Neural-network predictions for possibly hypothetical materials (not simulated directly).

compound & space group & method & reflectance at 650 nm [%] \\
\hline
CoAu$_{3}$ & I4/mmm & ML-r2SCAN & 67 \\
LaNi3Rh & P4mm & ML-r2SCAN & 62 \\
Sc$_{3}$GeN$_{2}$ & P6$_{3}$/mmc & ML-r2SCAN & 55 \\
Hf$_{4}$VC$_{2}$As & R-3m & ML-r2SCAN & 49 \\
ZrLu$_{2}$B$_{4}$ & Immm & ML-r2SCAN & 44 \\
La$_{3}$Mn$_{2}$AlIn$_{3}$Pt$_{13}$ & P2$_{1}$/m & ML-r2SCAN & 57 \\
LaY$_{5}$Ag$_{6}$ & Cmmm & ML-r2SCAN & 53 \\
Ba2CaPdO6 & Fm-3m & ML-r2SCAN & 14 \\
Pd$_{5}$BiSe$_{2}$ & I4/mmm & ML-r2SCAN+rVV10 & 55 \\
MgNb$_{4}$Cr$_{2}$C$_{4}$ & I-4m2 & ML-r2SCAN & 52 \\
NiCo & Cmmm & ML-r2SCAN & 66 \\
HoNi2Ge2 & I4/mmm & ML-r2SCAN & 44 \\
SrIn$_{3}$Sn & Cmcm & ML-r2SCAN & 61 \\
Cu$_{31}$Zn$_{6}$Ga$_{14}$ & R3m & ML-r2SCAN & 70 \\
Sc3RuSi3 & C2/m & ML-r2SCAN & 44 \\
Hf$_{2}$TiC$_{3}$ & P-3m1 & ML-r2SCAN & 45 \\
Na$_{2}$Pt$_{3}$Pb$_{5}$ & Cmc2$_{1}$ & ML-r2SCAN & 60 \\
Ca$_{2}$Ni & Pnma & ML-r2SCAN & 58 \\
CaMgPt & Pnma & ML-r2SCAN & 65 \\
Ba$_{5}$Au$_{5}$Sn & P-6m2 & ML-r2SCAN & 52 \\
Sc$_{4}$Ir$_{2}$PdIn & R-3m & ML-r2SCAN & 44 \\
Cu$_{2}$Au$_{6}$Al & P4$_{2}$/mnm & ML-r2SCAN & 85 \\
Ti$_{3}$WZn$_{2}$ & P4/mmm & ML-r2SCAN & 53 \\
La6Pt2TeS3 & C2/m & ML-r2SCAN+rVV10 & 28 \\
Y$_{2}$InNi$_{2}$ & Immm & ML-r2SCAN & 56 \\
Rh$_{4}$Zn$_{3}$Ag & Pmm2 & ML-r2SCAN & 60 \\
NYSr$_{2}$Ge$_{4}$ & Immm & ML-r2SCAN & 41 \\
Mg$_{3}$PdAg$_{2}$ & P4/mmm & ML-r2SCAN & 78 \\
Hf2Ti4Sn3Pt27 & P-3m1 & ML-r2SCAN & 59 \\
Sc4Ni3Sn & R-3m & ML-r2SCAN & 37 \\
MgIr$_{5}$Ga$_{4}$ & P4/mmm & ML-r2SCAN & 49 \\
Ba$_{2}$PtSn$_{2}$ & C2/m & ML-r2SCAN+rVV10 & 43 \\